A fitted model's guesses for real and hypothetical materials

At the ML-r²SCAN level, the (100) surface of GeO2 (Pa-3) (from the bulk band edges) shows an ionization potential (IP) of 8.41 eV.